Estimated by a model fitted to DFT

We ran ML-predicted r2SCAN+rVV10 on a film of Fm-3m LaSb(100) on I4/mmm TiGa3(001) and found that its work of separation is 1.5 J/m². When a film of P-62m Pd2Si(0001) on Fm-3m Li2O(111) is calculated with ML-predicted r2SCAN+rVV10 (remark: this method failed a lab check: work of separation), the work of separation is 1 J/m². We ran ML-predicted r2SCAN+rVV10 on a CoAl(110) coating on GeO2(100) (rutile structure) (remark: this method failed a lab check: a work of adhesion's change between two substrates) and found that its work of separation is 1.6 J/m². When a film of Fd-3m C(110) on Imma Zn2SnO4(010) [spinel (110)] is calculated with ML-predicted r2SCAN+rVV10, the work of separation is 2.7 J/m².